Hf₃Mn₂Au (No. 123), neutral missing gold atom (VAu), gold chemical potential at its upper limit | ML-r2SCAN | formation energy E_f: 1.83 eV
MgSrOS (No. 63), neutral missing magnesium atom (VMg), magnesium chemical potential at its upper limit | ML-r2SCAN | formation energy E_f: 6.21 eV
Tb₂AgZn (No. 123), neutral missing zinc atom (VZn), zinc chemical potential at its upper limit | ML-r2SCAN | formation energy E_f: 1.50 eV
Sr(BrO3)2 (Pa-3), neutral Sr vacancy, Sr-rich | ML-r2SCAN | formation energy E_f: 11.91 eV
Ti₂HfO₃ (No. 164), neutral missing oxygen atom (VO), oxygen chemical potential at its upper limit | ML-r2SCAN | formation energy E_f: 5.69 eV
Ge₂TeO₆ (No. 150), neutral missing oxygen atom (VO), oxygen chemical potential at its upper limit | ML-r2SCAN | formation energy E_f: 3.30 eV
ScMn₇Fe₅ (No. 129), neutral missing scandium atom (VSc), scandium chemical potential at its upper limit | ML-r2SCAN | formation energy E_f: 3.39 eV
Cu₄ZnSi₂S₇ (No. 1), neutral missing sulfur atom (VS), sulfur chemical potential at its upper limit | ML-r2SCAN | formation energy E_f: 2.79 eV
NdPt2P2 (P4/nmm), neutral P vacancy, P-rich | ML-r2SCAN | formation energy E_f: 0.73 eV
LuCu₇O₁₂ (No. 204), neutral missing copper atom (VCu), copper chemical potential at its upper limit | ML-r2SCAN | formation energy E_f: 4.25 eV
Ca₄FeCu₂Tc₄Ge₃ (No. 11), neutral missing copper atom (VCu), copper chemical potential at its upper limit | ML-r2SCAN | formation energy E_f: 0.94 eV
RuRe2O6 (P42/mnm), neutral O vacancy, O-rich | ML-r2SCAN | formation energy E_f: 4.54 eV
HfSiTe4 (Cmc21), neutral Si vacancy, Si-rich | ML-r²SCAN+rVV10 | formation energy E_f: 1.50 eV
VCr₂CN (No. 63), neutral missing carbon atom (Va_{C}), carbon chemical potential at its upper limit | ML-r2SCAN | formation energy E_f: 1.13 eV
Rb₂NiOs₃O₁₂ (No. 5), neutral missing osmium atom (VOs), osmium chemical potential at its upper limit | ML-r2SCAN | formation energy E_f: 4.69 eV
TiPt3 (Pm-3m), neutral Pt vacancy, Pt-rich | ML-r2SCAN | formation energy E_f: 1.83 eV
MgTi₃N₄ (No. 65), neutral missing magnesium atom (VMg), magnesium chemical potential at its upper limit | ML-r2SCAN | formation energy E_f: 2.29 eV
Ba₄Li₃La₄AgTe₁₂ (No. 1), neutral missing tellurium atom (VTe), tellurium chemical potential at its upper limit | ML-r²SCAN+rVV10 | formation energy E_f: 3.19 eV
MgBe₂CdTe₄ (No. 121), neutral missing tellurium atom (VTe), tellurium chemical potential at its upper limit | ML-r²SCAN+rVV10 | formation energy E_f: 2.96 eV
Co2Ga3 (P-3m1), neutral Ga vacancy, Ga-rich | ML-r2SCAN | formation energy E_f: 2.02 eV
Na4HgSe3 (Cc), neutral Hg vacancy, Hg-rich | ML-r²SCAN+rVV10 | formation energy E_f: 1.94 eV
Cs₂Li₂ScCu₂SbO₈ (No. 15), neutral missing oxygen atom (VO), oxygen chemical potential at its upper limit | ML-r2SCAN | formation energy E_f: 3.07 eV
FeCuS (No. 14), neutral missing copper atom (VCu), copper chemical potential at its upper limit | ML-r²SCAN+rVV10 | formation energy E_f: 0.04 eV
BiSb₃Te₆ (No. 166), neutral missing bismuth atom (VBi), bismuth chemical potential at its upper limit | ML-r²SCAN+rVV10 | formation energy E_f: 1.31 eV
Ag₂Cr₃TaS₈ (No. 10), neutral missing sulfur atom (VS), sulfur chemical potential at its upper limit | ML-r2SCAN | formation energy E_f: 2.02 eV
SrSc2YPt (P4/mmm), neutral Pt vacancy, Pt-rich | ML-r2SCAN | formation energy E_f: 3.92 eV
Ti₃Sn₂ (No. 167), neutral missing tin atom (VSn), tin chemical potential at its upper limit | ML-r2SCAN | formation energy E_f: 2.92 eV
Pd₂MnAl (No. 225), neutral missing manganese atom (VMn), manganese chemical potential at its upper limit | ML-r2SCAN | formation energy E_f: 1.23 eV
WTi₄Pt₅ (No. 123), neutral missing tungsten atom (VW), tungsten chemical potential at its upper limit | ML-r2SCAN | formation energy E_f: 1.33 eV
H₃₁C₃₁BrN₄O₁₀ (No. 24), neutral missing oxygen atom (VO), oxygen chemical potential at its upper limit | ML-r2SCAN | formation energy E_f: 1.66 eV
Ba₃(SH)₄S (No. 164), neutral missing hydrogen atom (VH), hydrogen chemical potential at its upper limit | ML-r2SCAN | formation energy E_f: 1.30 eV
CaO (P63mc), neutral Ca vacancy, Ca-rich | ML-r2SCAN | formation energy E_f: 8.78 eV